- La3ScS6 [R-3], (0001) surface, from the bulk band edges: ML-HSE06 hybrid DFT ionization potential 5.9 eV
- Sr<sub>2</sub>GeAs<sub>2</sub> [#14], (010) surface, from the bulk band edges: ML-r2SCAN+rVV10 ionization potential 3.3 eV
- PbThF6 [Cmme], (001) surface, from the bulk band edges: ML-HSE06 hybrid DFT ionization potential 7.8 eV
- CsLi<sub>6</sub>(BO<sub>3</sub>)<sub>2</sub>F [#62], (101) surface, from the bulk band edges: ML-HSE06 hybrid DFT ionization potential 5.7 eV
- BeSnTe2 [I-42d], (001) surface, from the bulk band edges: ML-HSE06 hybrid DFT ionization potential 4.6 eV
- Ca<sub>3</sub>In<sub>2</sub>P<sub>4</sub> [#15], (10-1) surface, from the bulk band edges: ML-HSE06 hybrid DFT ionization potential 4.1 eV
- Hf<sub>3</sub>SnO<sub>8</sub> [#71], (121) surface, from the bulk band edges: ML-r2SCAN meta-GGA ionization potential 7.7 eV
- Zn<sub>4</sub>MnSe<sub>5</sub> [#8], (010) surface, from the bulk band edges: ML-r2SCAN+rVV10 ionization potential 5.9 eV
- AlB2P3 [Imm2], (010) surface, from the bulk band edges: ML-HSE06 hybrid DFT ionization potential 5.7 eV
- CaSn<sub>4</sub>Te<sub>5</sub> [#87], (001) surface, from the bulk band edges: ML-r2SCAN+rVV10 ionization potential 4.1 eV
- LuBi<sub>15</sub>Zr<sub>8</sub>O<sub>40</sub> [#1], (101) surface, from the bulk band edges: ML-HSE06 hybrid DFT ionization potential 6.0 eV
- CsTh<sub>2</sub>Sb<sub>3</sub> [#164], (10-10) surface, from the bulk band edges: ML-HSE06 hybrid DFT ionization potential 4.1 eV
- BAsO<sub>4</sub> (boron arsenate) [#82], (100) surface, from the bulk band edges: ML-HSE06 hybrid DFT ionization potential 11.5 eV
- Mg<sub>2</sub>NbTe<sub>4</sub> [#43], (010) surface, from the bulk band edges: ML-HSE06 hybrid DFT ionization potential 5.3 eV
- K<sub>2</sub>Cu(SO<sub>4</sub>)<sub>2</sub>·2H<sub>2</sub>O [#14], (010) surface, from the bulk band edges: ML-HSE06 hybrid DFT ionization potential 7.7 eV
- CdInF<sub>5</sub> [#71], (001) surface, from the bulk band edges: ML-HSE06 hybrid DFT ionization potential 10.8 eV
- ZrMo<sub>6</sub>S<sub>8</sub> [#2], (010) surface, from the bulk band edges: ML-r2SCAN+rVV10 ionization potential 5.3 eV
- Sr<sub>4</sub>Zr<sub>3</sub>O<sub>10</sub> [#61], (100) surface, from the bulk band edges: ML-r2SCAN meta-GGA ionization potential 5.8 eV
- orthorhombic BaSrZnP2 [Cmc21], (100) facet, from the bulk band edges: ML-r2SCAN+rVV10 ionization potential 3.5 eV
- Tl<sub>3</sub>SiTe<sub>3</sub> [#2], (100) surface, from the bulk band edges: ML-r2SCAN meta-GGA ionization potential 4.5 eV
- Rb<sub>2</sub>WCl<sub>6</sub> [#12], (001) surface, from the bulk band edges: ML-HSE06 hybrid DFT ionization potential 5.8 eV
- Sr<sub>4</sub>P<sub>2</sub>O [#139], (103) surface, from the bulk band edges: ML-HSE06 hybrid DFT ionization potential 2.1 eV
- Sr3CaSi2 [Ibam], (011) surface, from the bulk band edges: ML-HSE06 hybrid DFT ionization potential 3.1 eV
- Ca<sub>2</sub>WTeO<sub>8</sub> [#30], (001) surface, from the bulk band edges: ML-r2SCAN meta-GGA ionization potential 7.9 eV